# Learned estimates of DFT results for real and hypothetical materials (not simulated directly)

At the ML-r2SCAN and r2SCAN+rVV10 level, Bi$_4$Ag$_3$Y$_2$Na$_3$Te$_{12}$ (C2/m, #12) shows a static dielectric constant κ of 44.8.